Machine-learning estimates, not calculations

Compound, Theory, Remark, Work of separation [J/m²]
BaCl2(100) deposited on ScVO4(110), estimated r2SCAN+rVV10, -, 0.66
ScGe(010) deposited on CuAlTe2(110), estimated r2SCAN+rVV10, this method failed a lab check: work of separation, 0.97
P63/mmc Cd(10-11) on C2/m TaSb2(001), estimated r2SCAN+rVV10, -, 1.93
Rh(111) on Sr-terminated cubic perovskite-type SrMoO3(001), estimated r2SCAN+rVV10, "this method has passed no lab check, and failed one on pairs that react", 1.59
SbI3(0001) deposited on BaSnF6(11-20), estimated r2SCAN+rVV10, -, 0.2
PtSi(011) deposited on Ge4As2Te7(0001), estimated r2SCAN+rVV10, this method failed a lab check: work of separation, 0.75
RbI(110) deposited on cubic C(110), estimated r2SCAN+rVV10, -, 0.36
TaRu(101) deposited on Mo(100), estimated r2SCAN+rVV10, -, 4.84